Machine-learning estimates, not calculations

Formula	Theory	Remark	Work of separation [J/m²]
LuVO4(100) [I41/amd]/La2O2S(0001) [P-3m1] stack	estimated r2SCAN+rVV10	-	0.9
Ta3Al2C(100) [P4132]/Pt(111) [Fm-3m] stack	estimated r2SCAN+rVV10	-	5.3
Cmcm NiB(010) on Fm-3m Al(100)	estimated r2SCAN+rVV10	-	3.1
Pnma TiSi(001) on R-3 ZnPdF6(0001)	estimated r2SCAN+rVV10	this method failed a lab check: work of separation	4.3
Fdd2 Y3Ge5(001) on Pm-3m BaSnO3(100)	estimated r2SCAN+rVV10	this method failed a lab check: work of separation	1.6
Fm-3m Au(100) on Pbcn W2C(010)	estimated r2SCAN+rVV10	-	3.4
NiTe2(0001) [P-3m1]/CdCl2(0001) [R-3m] stack	estimated r2SCAN+rVV10	this method failed a lab check: work of separation	0.3
P4/mmm TiAl(001) on P63/mmc WSe2(0001)	estimated r2SCAN+rVV10	this method failed a lab check: work of separation	1.7
Zr5Si3(10-10) [P63/mcm]/ZrTe3(10-1) [P21/m] stack	estimated r2SCAN+rVV10	-	2.5
Pm-3n Cr3Si(111) on P63mc AlN(0001)A	estimated r2SCAN+rVV10	this method failed a lab check: work of separation	4.3
Pm-3m TaIr3(111) on I4/mcm Mo5Ge3(101)	estimated r2SCAN+rVV10	-	4.7
CdS(110) [F-43m]/PbTe(110) [Fm-3m] stack	estimated r2SCAN+rVV10	-	0.4